GeSe4 (Iba2) by ML-r2SCAN+rVV10 -> estimated band gap 1.11 eV
amorphous Ge0.6Ba0.4O1.6/SiGe3 interface by ML-r2SCAN with hybrid band edges (remark: a learned potential made the glass; this method failed a lab check) -> electron barrier 1.48 eV
β-Mo2N(001) deposited on cubic RbF(100) by ML-r2SCAN+rVV10 with HSE06 band edges (remark: this method failed a lab check) -> electron barrier 1.11 eV
K8SnSb4 (Fd-3m), (331) surface, from the bulk band edges by ML-r2SCAN+rVV10 -> ionization potential 2.77 eV